Rough figures, taken from calculations and perturbed at random

Q: What does approximate DFT (r2SCAN) give for Naᵢ diffusion in GaP (charge state +1)?
A: The migration barrier (in all three dimensions) is 0.85 eV.

Task: estimate the approximate hybrid DFT (HSE06) result for Cl migration by the vacancy mechanism in LiTaO3 (R3c) (rhombohedral, on O's site, paired with a vacancy of O, charge +3) (remark: The guest and the vacancy have formal charges of one sign, so they may repel, and be kept together only by the definition).
Answer: migration barrier (within the (0 0 1) plane) 1.24 eV

Task: estimate the approximate DFT (r2SCAN) result for Siᵢ diffusion in garnet Y₃Al₅O₁₂ (charge state +2) (remark: 1 of the search's elastic bands or relaxations gave no result, which could hide a lower path; In r2SCAN a form with the displaced host atom further from the guest, or the host further rearranged, lies up to 0.4 eV below the lowest compact form).
Answer: migration barrier (in all three dimensions) 1.53 eV

Task: estimate the approximate DFT (r2SCAN) result for Brᵢ diffusion in α-quartz SiO₂ (charge state -1) (remark: The lowest form's or the saddle's largest moves, in the smaller cell and then in HSE06, add up to over 0.8 Å, so HSE06's value is less sure).
Answer: migration barrier (along [0 0 1]) 0.1 eV